crystal, symmetry, case, functional, remark, result
MgS2(111) surface, "Pa-3, cubic", -, ML-r2SCAN meta-GGA, -, surface energy 0.64 J/m2
CuCd2GaSe4(102) surface, "I-42m, tetragonal", from the bulk band edges, ML-r2SCAN meta-GGA, -, valence band maximum below the vacuum level 5.28 eV
silicon(IV) selenide (SiSe2), "I-42d, tetragonal", Si_i center, ML-HSE06 hybrid DFT, further charges may be stable, (−1/0) defect level above the top of the valence band 2.26 eV
Sr2NiRh3, "R-3m, rhombohedral", -, ML-r2SCAN meta-GGA, -, shear elastic modulus 41.0 GPa
1L MoTe2/Ga(010), -, -, ML-r2SCAN+rVV10 with HSE06 band edges, this method failed a lab check, n-SBH 0.55 eV
amorphous Ga0.08As0.19Se0.73, -, -, ML-r2SCAN+D3, a learned potential made the glass, E_form -0.08 eV per atom
WRhSi, "Pnma, orthorhombic", -, ML-r2SCAN meta-GGA, -, bulk elastic modulus 277 GPa
Rh3AgRu2(111) surface, "P4/mmm, tetragonal", -, ML-r2SCAN meta-GGA, -, workfunction 4.84 eV